Estimated by a model fitted to DFT

Task: estimate the ML-HSE result for vanadium hopping between interstitial positions in monoclinic HfO2 (P21/c, No. 14) (q=+1).
Answer: migration barrier 2.92 eV

Task: estimate the ML-HSE06 result for S atom at an interstitial site in charge state 0 in ZnTe (F-43m) (zinc-blende).
Answer: migration barrier 0.69 eV

Task: estimate the estimated HSE06 result for a complex of Ca substituting for Si and a Fe_i interstitial in Si-I.
Answer: binding energy (attraction positive) for Ca_Si(-1) + Fe_i(+1) → Ca_Si–Fe_i(0) 1.28 eV

Q: What does ML-predicted HSE06 give for bromine substituting for nitrogen next to gallium substituting for nitrogen in wurtzite GaN?
A: The binding energy at E_F = the conduction band's bottom is 1.2 eV.

Q: What does surrogate HSE06 give for a complex of Nb on the C sublattice and one Fe atom in an interstitial position at nearest-neighbour separation in diamond?
A: The stabilization energy of the pair in Nb_C(+1) + Fe_i(+1) → Nb_C–Fe_i(+2) is -0.11 eV.

Task: estimate the ML-estimated HSE06 result for interstitial Cu next to interstitial H in anatase TiO2.
Answer: defect-pair binding energy for Cu_i(+1) + H_i(+1) → Cu_i–H_i(+2) 0.04 eV

Q: What does ML-estimated HSE06 give for Fe at an interstitial site in the first coordination shell of substitutional Mg on the Si site in 4H-SiC (P63mc) (remark: shallow levels aren't counted)?
A: The transition level for 0/-1 relative to the VBM is 1.55 eV.

Task: estimate the estimated HSE06 result for the nearest-neighbour pair of C substituting for As and a single Li atom replacing Ga in zinc-blende GaAs (remark: shallow levels aren't counted).
Answer: ε(-1/-2) above the valence band maximum 0.38 eV

Task: estimate the ML-HSE06 result for Br on O's site next to Hf on Zn's site in InGaZnO4 (P2/m) (an ordered alloy).
Answer: binding energy (positive if they attract) (between neutral defects) -0.79 eV

Q: What does ML-estimated HSE06 give for As replacing an In atom next to substitutional Ga on the P sublattice in zinc-blende InP (F-43m)?
A: The binding energy (positive if they attract) (As_In(0) + Ga_P(-1) → As_In–Ga_P(-1)) is 1.37 eV.

Q: What does ML-predicted HSE06 give for Hf on In's site next to interstitial Cl in bixbyite In2O3 (Ia-3)?
A: The binding energy (attraction positive) for Hf_In(+1) + Cl_i(+1) → Hf_In–Cl_i(+2) is -0.2 eV.

Q: What does ML-estimated r2SCAN give for migration of interstitial Ta in ZnS (F-43m) (zinc-blende, charge +2)?
A: The migration barrier is 1.25 eV.

Q: What does estimated HSE06 give for Na on Mg's site next to interstitial vanadium (V, which isn't a vacancy) in MgO (Fm-3m)?
A: The binding energy (p-type limit, EF = Ev, energy cost of separating the pair) is 1.3 eV.

Q: What does surrogate HSE06 give for the nearest-neighbour pair of one F atom in place of a host O atom and one Sc atom in place of a host Si atom in α-quartz SiO2 (P3221)?
A: The charge-conserving binding energy for F_O(+1) + Sc_Si(-1) → F_O–Sc_Si(0) is 2.47 eV.

Q: What does ML-predicted HSE06 give for Li on the Al site beside Ga in place of one N atom in wurtzite AlN (P63mc)?
A: The binding energy (positive if they attract) (Ga_N(+4) + Li_Al(0) → Ga_N–Li_Al(+4)) is 5.56 eV.

Q: What does surrogate HSE06 give for a vacancy on the Si sublattice and one Fe atom in place of a host Zr atom side by side in ZrSiO4 (I41/amd)?
A: The reaction energy gain for Fe_Zr(-1) + v_Si(-4) → Fe_Zr–v_Si(-5) is -1.08 eV.